Values estimated by a neural network for materials that may not exist.

## Y3AcO7 (P-1)
ML-r2SCAN meta-GGA results
mean phonon frequency: 302 cm-1

## Fe3B2 (P4/mbm)
ML-r2SCAN meta-GGA results
mean phonon frequency: 364 cm-1

## TiNF (Pmmn, #59)
ML-r²SCAN+rVV10 results
mean phonon frequency: 375 cm-1

## SnGd$_{2}$S$_{4}$ (Pnma, #62)
ML-r²SCAN+rVV10 results
mean phonon frequency: 162 cm-1

## CrSbTe$_{4}$ (C2/m, #12)
ML-r²SCAN+rVV10 results
mean phonon frequency: 116 cm-1

## SrAu$_{2}$F$_{8}$ (P4/mcc, #124)
ML-r2SCAN meta-GGA results
mean phonon frequency: 264 cm-1

## KLiSeO$_{4}$ (P6$_{3}$, #173)
ML-r2SCAN meta-GGA results
mean phonon frequency: 375 cm-1

## La$_{2}$Ce$_{5}$Sb$_{3}$Se$_{15}$ (P2$_{1}$/c, #14)
ML-r²SCAN+rVV10 results
mean phonon frequency: 117 cm-1

## Y$_{3}$In$_{3}$ZrSe$_{8}$ (R$\bar{3}$m, #166)
ML-r²SCAN+rVV10 results
mean phonon frequency: 119 cm-1

## Ba$_{2}$Sr(BO$_{3}$)$_{2}$ (R$\bar{3}$m, #166)
ML-r2SCAN meta-GGA results
mean phonon frequency: 429 cm-1

## KLaFe(CN)$_{6}$ (P$\bar{3}$1c, #163)
ML-r2SCAN meta-GGA results
mean phonon frequency: 546 cm-1

## YPtSn (P$\bar{6}$2m, #189)
ML-r2SCAN meta-GGA results
mean phonon frequency: 121 cm-1